| compound | symmetry | method | formation energy from the elements [eV per atom] |
|---|---|---|---|
| YSrSe | I4/mmm | ML-r²SCAN | -1.35 |